compound, functional, remark, n-type Schottky barrier [eV]
Hf2Ni contact to AlGaN2 (10-10), ML-r²SCAN with HSE06 band edges, this method failed a lab check, 1.4
Nb3In contact to Si (110), ML-r²SCAN with HSE06 band edges, this method failed a lab check, 0.3
NbB contact to Ge (111), ML-r²SCAN with HSE06 band edges, this method failed a lab check, 0.6
Zr2Si contact to 4H-SiC (000-1), ML-r²SCAN with HSE06 band edges, this method failed a lab check, 1.4
Y3Au2 contact to GaN (10-10), ML-r²SCAN with HSE06 band edges, this method failed a lab check, 0.9
Ti2AlC contact to AlGaN2 (0001), ML-r²SCAN with HSE06 band edges, this method failed a lab check, 1.7
GdB6 contact to diamond (110), ML-r²SCAN with HSE06 band edges, this method failed a lab check; 4f levels left out, 4.3
NbO on F-terminated diamond(110), ML-r²SCAN with HSE06 band edges, this method failed a lab check, 0.9